Machine-learning estimates, not calculations

According to ML-estimated r2SCAN+rVV10, R-3m Ba3As2O8(0001) on P42/ncm AuBr(001) has a work of separation of 0.22 J/m².